Neural-network predictions for possibly hypothetical materials (not first-principles results):

formula & symmetry & case & method & four-phonon percentage of the total scattering rate of heat-carrying phonons \\
\hline
triclinic CaLaB$_3$O$_7$ & P1 & temperature: 300 K & ML-r2SCAN meta-GGA & 8.3 \\
YBiO3 & P4/nmm & at 300 K & ML-r2SCAN+rVV10 & 9.2 \\
orthorhombic Cu$_2$MgO$_3$ & Pmmn & temperature: 300 K & ML-r2SCAN meta-GGA & 7.3 \\
X1 phase YSO & - & temperature: 300 K & ML-r2SCAN meta-GGA & 8.8 \\
triclinic TlHS$_4$ & P$\bar{1}$ & temperature: 300 K & ML-r2SCAN+rVV10 & 20.9 \\
triclinic CaBeC$_2$O$_6$ & P$\bar{1}$ & temperature: 300 K & ML-r2SCAN meta-GGA & 16.2 \\
Ba3Hf4Cu10O21 & P21/m & at 300 K & ML-r2SCAN meta-GGA & 10.7 \\
Fr2AgBi & Cmcm & at 300 K & ML-r2SCAN+rVV10 & 18.5 \\
triclinic Dy$_2$CoSe$_2$O$_{14}$Te$_2$ & P$\bar{1}$ & temperature: 300 K & ML-r2SCAN+U & 22.1 \\
tetragonal CoOCl & P4$_2$/m & temperature: 300 K & ML-r2SCAN+U & 8.0 \\
monoclinic ordered Mg$_{0.5}$Cd$_{0.5}$S & Cm & temperature: 300 K & ML-r2SCAN meta-GGA & 14.1 \\
cubic SnY$_2$Se$_4$ & Fd$\bar{3}$m & temperature: 300 K & ML-r2SCAN+rVV10 & 10.2 \\
orthorhombic cesium zinc trifluoride & Pnma & temperature: 300 K & ML-r2SCAN meta-GGA & 11.7 \\
orthorhombic iron oxybromide & Pmmn & temperature: 300 K & ML-r2SCAN+rVV10 & 13.4 \\
La3FeO6 & Cmc21 & at 300 K & ML-r2SCAN meta-GGA & 5.37 \\
cubic TaBa$_2$IO$_6$ & Fm$\bar{3}$m & temperature: 300 K & ML-r2SCAN+U & 15.0 \\
Y2GeO5 & Pnma & at 300 K & ML-r2SCAN meta-GGA & 2.83 \\
triclinic SnZn$_2$BaSeS$_3$ & P1 & temperature: 300 K & ML-r2SCAN+rVV10 & 13.8 \\
orthorhombic AlCuCa$_2$Se$_5$ & Ima2 & temperature: 300 K & ML-r2SCAN meta-GGA & 13.1 \\
monoclinic NaAgSb$_2$PdO$_7$ & P2$_1$/m & temperature: 300 K & ML-r2SCAN meta-GGA & 15.3 \\
tetragonal TiCrMgO$_6$ & P4$_2$nm & temperature: 300 K & ML-r2SCAN+U & 13.8 \\
tetragonal MnMg$_3$O$_6$ & P$\bar{4}$ & temperature: 300 K & ML-r2SCAN meta-GGA & 5.31 \\
monoclinic manganese selenite & P2$_1$/c & temperature: 300 K & ML-r2SCAN meta-GGA & 25.5 \\
tetragonal TaHf$_2$InO$_8$ & I$\bar{4}$2m & temperature: 300 K & ML-r2SCAN meta-GGA & 16.9 \\